Neural-network predictions for possibly hypothetical materials (not simulated directly).

ML-r2SCAN and HSE06 predicts that CuZnPdO₄ in No. 74 has an electronic permittivity of 5.95.